A fitted model's guesses for real and hypothetical materials (not first-principles results):

ML-r2SCAN+rVV10 predicts that ScPrTe$_3$ (#11) has a mean lattice thermal conductivity with one isotope of each element at 300 K by the Boltzmann equation in r2SCAN of 1.95 W/(m K).

ML-r2SCAN+rVV10 predicts that PdSnS$_3$ (#12) (T = 300 K) has an isotopically pure lattice thermal conductivity of 11.4 W/(m K).

ML-r2SCAN predicts that Na$_2$PtWO$_6$ (#163) (T = 300 K) has an isotopically pure lattice thermal conductivity of 4.7 W/(m K).

ML-r2SCAN predicts that ZnGe$_4$Se$_5$ (#6) has a mean lattice thermal conductivity with one isotope of each element at 300 K by the Boltzmann equation in r2SCAN of 2.76 W/(m K).

ML-r2SCAN predicts that Zn2CaAlO4F (Fmmm) has a mean lattice thermal conductivity with one isotope of each element at 300 K by the Boltzmann equation in r2SCAN of 3.5 W/(m K).

ML-r2SCAN+rVV10 gives Sr$_4$SeS$_3$ (#2) (T = 300 K) an isotopically pure lattice thermal conductivity of 7.3 W/(m K).

ML-r2SCAN gives GeTe7O16 (P1) a mean lattice thermal conductivity with one isotope of each element at 300 K by the Boltzmann equation in r2SCAN of 1.50 W/(m K).

ML-r2SCAN+rVV10 gives Rb$_4$Y$_3$ScS$_8$ (#166) (T = 300 K) an isotopically pure lattice thermal conductivity of 3.3 W/(m K).

ML-r2SCAN gives LiAcNpO$_5$ (#110) (T = 300 K) an isotopically pure lattice thermal conductivity of 4.4 W/(m K).

ML-r2SCAN predicts that BaCaTe$_2$ (#59) (temperature: 300) has a mean lattice thermal conductivity with one isotope of each element at 300 K by the Boltzmann equation in r2SCAN of 3.7 W/(m K).

ML-r2SCAN predicts that PrHfSb$_3$O$_{11}$ (#143) has a mean lattice thermal conductivity with one isotope of each element at 300 K by the Boltzmann equation in r2SCAN of 7.9 W/(m K).

ML-r2SCAN+rVV10 predicts that AlSiS$_3$ (#162) (T = 300 K) has an isotopically pure lattice thermal conductivity of 13.3 W/(m K).

ML-r2SCAN gives NaB$_4$C$_2$N$_3$ (#15) (T = 300 K) an isotopically pure lattice thermal conductivity of 43 W/(m K).

ML-r2SCAN predicts that Ba$_{18}$Si$_2$Pb$_3$O$_{28}$ (#225) has a mean lattice thermal conductivity with one isotope of each element at 300 K by the Boltzmann equation in r2SCAN of 1.20 W/(m K).

ML-r2SCAN+rVV10 predicts that Na$_2$ThN$_2$ (#164) (temperature: 300) has a mean lattice thermal conductivity with one isotope of each element at 300 K by the Boltzmann equation in r2SCAN of 6.9 W/(m K).

ML-r2SCAN gives MgGeSn (#216) (T = 300 K) an isotopically pure lattice thermal conductivity of 7.8 W/(m K).

ML-r2SCAN gives NaSnB$_6$ (#64) (T = 300 K) an isotopically pure lattice thermal conductivity of 15.7 W/(m K).

ML-r2SCAN+rVV10 gives SrAg$_2$ThSe$_2$S$_2$ (#5) (T = 300 K) an isotopically pure lattice thermal conductivity of 0.77 W/(m K).

ML-r2SCAN predicts that MgAl10S16 (Pm) has a mean lattice thermal conductivity with one isotope of each element at 300 K by the Boltzmann equation in r2SCAN of 5.7 W/(m K).

ML-r2SCAN+rVV10 predicts that LiCaP (#189) (temperature: 300) has a mean lattice thermal conductivity with one isotope of each element at 300 K by the Boltzmann equation in r2SCAN of 6.4 W/(m K).

ML-r2SCAN gives Sr$_2$HgTeO$_6$ (#14) a mean lattice thermal conductivity with one isotope of each element at 300 K by the Boltzmann equation in r2SCAN of 1.73 W/(m K).

ML-r2SCAN+rVV10 gives SrMn$_2$P$_2$ (#164) (T = 300 K) an isotopically pure lattice thermal conductivity of 10.2 W/(m K).

ML-r2SCAN predicts that Y$_8$MnFe$_4$Sc$_2$GaO$_{24}$ (#9) (temperature: 300) has a mean lattice thermal conductivity with one isotope of each element at 300 K by the Boltzmann equation in r2SCAN of 4.0 W/(m K).

ML-r2SCAN+rVV10 predicts that CaPr$_2$Sc$_2$SnSe$_2$O$_{13}$ (#8) (T = 300 K) has an isotopically pure lattice thermal conductivity of 2.47 W/(m K).